BaSrSn in Pnma, No. 62, (110) surface plane
functional: ML-DFT (r2SCAN)
valence band maximum below the vacuum level: 2.48 eV